About these data: all values are estimated by a machine-learned model of the named method and are neither calculated nor measured. Some random noise has been added.

Question: For diamond-cubic Ge containing a single carbon interstitial attached to the vacancy-centred SbV cluster, what is the trap binding energy (last interstitial only, all species neutral, positive if trapped) in ML-estimated HSE? Answer: 3.9 eV.
Method: ML-estimated r²SCAN; property: interface segregation energy (lowest-energy interface site minus semiconductor bulk site); structure: a single arsenic atom replacing Si at the junction of Sr and Si(001) (remark: an idealized interface); value: -1.3 eV.
Evaluating the segregation energy (dopant energy at the best interface site minus that inside the semiconductor) for the chlorine interstitial at an interface site in the Nb₅Si₃/Ge(111) stack (remark: an idealized interface) with ML-estimated r²SCAN gives -3.0 eV.
The binding energy (positive if they attract) (between neutral defects) that ML-estimated HSE assigns to a nearest-neighbor W_i–Ta_Si pair in Si-I is about 1.5 eV.
The interfacial dopant segregation energy for phosphorus at a site normally held by Si placed at the Hf₃Si₂ (U3Si2 type)-on-Si(001) interface (remark: an idealized interface), according to ML-estimated r²SCAN, is -1.0 eV.
Checked the ML-estimated HSE pair binding energy for neutral defects (positive = bound) for Se on O's site next to vanadium on Al's site in α-Al2O3 (R-3c) and got 0.25 eV.
Based on ML-estimated HSE, the capture energy (drop in energy on adding one neutral interstitial to the neutral cluster) for the complex formed when an interstitial sulfur atom joins a vacancy decorated with three S on adjacent substitutional sites in diamond-cubic Ge (Fd-3m) is estimated at 1.7 eV.
Result for P on O's site next to interstitial Al in monoclinic HfO2 (P21/c), ML-estimated HSE level, binding energy (positive if they attract) (between neutral defects): about 3.16 eV.
This section concerns the Mo₃Ga (relaxed from COD 4003990)/Si(001) heterointerface hosting one hafnium atom in an interstitial position (remark: an idealized interface), whose energy of segregation (dopant at the optimal interface site minus dopant in the semiconductor) in ML-estimated r²SCAN is about -2.65 eV.
Result for the Ta(110)-on-HfO₂(001) (tetragonal zirconia structure) interface carrying a sheet density of 3.9e14 zirconium atoms per cm² (remark: not checked against measurements), ML-estimated r²SCAN level, relaxed separation work: about 1.4 J m⁻².
For the Sb_Te-Crᵢ complex in cubic ZnTe, the ML-estimated HSE binding energy of the complex for neutral pair from neutral constituents (> 0 is attractive) is about 1.8 eV.
For a defect pair of a vanadium interstitial defect and a Cr interstitial defect in diamond-cubic germanium, the ML-estimated HSE binding energy (energy released on pairing) for neutral pair from neutral constituents is about 2.3 eV.
In the case of beryllium on the Si sublattice at the interface between HfGe (FeB type) and Si(110) (remark: an idealized interface), the dopant segregation energy from ML-estimated r²SCAN is -2.5 eV.
Modelling the Cl-Ba pair (Cl_i–Ba_Ge) in Ge with ML-estimated HSE, one finds that the complex binding energy (neutral defects, positive if bound) is 1.5 eV.
According to ML-estimated r²SCAN, the interfacial segregation energy (energy at the preferred interface site, taking the semiconductor interior as zero) for indium on the Ge sublattice where Ni₃Si meets Ge(111) (remark: an idealized interface) equals -1.03 eV.
Density functional theory with ML-estimated r²SCAN+rVV10 puts the separation energy per unit area (after relaxation, impurity kept on the side that minimizes the energy) for the Na(110)/TaB(111) (CrB type) boundary decorated with 2.5e14 sulfur atoms per square centimetre (remark: this method has passed no lab check, and failed one on pairs that react) at 1.3 J m⁻².
For the binding energy of the complex for neutral pair from neutral constituents (> 0 is attractive) of a Bi substitutional paired with a Bi substitutional (Bi_Ge–Bi_Ge) in Ge, ML-estimated HSE yields 0.3 eV.
[ML-estimated r²SCAN+rVV10] The interfacial work of separation for an overlayer of Tl(0001) on Ti₂N(110) (anti-rutile type) with a sheet density of 1.3e15 silicon atoms per cm² at the buried interface (remark: this method has passed no lab check, and failed one on pairs that react) is 1.3 J m⁻².
